Machine-learning estimates for real and hypothetical materials

Crystal, Symmetry, Method, Remark, Predicted band gap [eV]
Ba2S3, "I41md, tetragonal", ML-GW (G₀W₀@r2SCAN), -, 3.3
SrSnTeO6, "P312, trigonal", an ML model of an optimally tuned hybrid with spin-orbit coupling, -, 5.9
Ti7GeO16, "Pc, monoclinic", ML-HSE, -, 3.9
Li7Ga2Ag14TeP7Se29, P1, ML-HSE, -, 1.8
PdCoVSe4, "Imma, orthorhombic", ML-HSE, -, 0.0
CuMnPO4, R3, ML-HSE, -, 3.0
Y2Sc4Se6O3, "P-1, triclinic", ML-HSE, -, 2.1
Tl4VCl6, "P4/mnc, tetragonal", ML-HSE, -, 2.8
FeBr2Cl, Imm2, ML-HSE, -, 2.4
RbCdB3O6, "C2/c, monoclinic", ML-HSE, -, 5.4
RbKTiS2(S2), "Cc, monoclinic", ML-HSE, -, 2.4
Tm8B12Te15O15, "C2/c, monoclinic", ML-HSE, 4f levels left out, 1.5
Cs2BaSnAs10S18, "C2/m, monoclinic", ML-HSE, -, 1.7
HfZr4N5, "P63/mmc, hexagonal", ML-HSE, -, 0.0
Fr2KCrF6, "Fm-3m, cubic", ML-HSE, -, 5.9
SrMnZr7O16, "P1, triclinic", ML-PBE0, -, 5.0
Ca2ThH8, Immm, ML-HSE, -, 2.4
KBaHgSb, "P4/nmm, tetragonal", ML-HSE, -, 1.1
Al21In14Fe8Ni12Se6S4, P-3m1, ML-HSE, -, 0.0
Cs4In2O5, "Cm, monoclinic", ML-HSE, -, 3.3
Sc4CS5, "C2/m, monoclinic", ML-HSE, -, 0.0
Ag3V4Se8, Cm, ML-HSE, -, 0.6
TlGaP3Rh3O14, "P-1, triclinic", ML-DD-RSH-CAM with spin-orbit coupling, -, 4.1
Cd3TeS2, "Fdd2, orthorhombic", ML-HSE, -, 1.7